Output of a DFT surrogate.

Crystal & Space group & Theory & K_0 [GPa] \\
\hline
hexagonal intermetallic Y8AlIn32Hg7 & P-6m2, #187 & ML-r²SCAN & 56 \\